Within ML-r2SCAN meta-GGA, the (102) surface of Sc2RuAg in P4/mmm is found to have a surface energy of 1.5 J/m2. Within ML-r2SCAN meta-GGA, the (210) face of Ni27MgSi26 in Pm-3m is found to have a surface energy of 0.6 J/m2.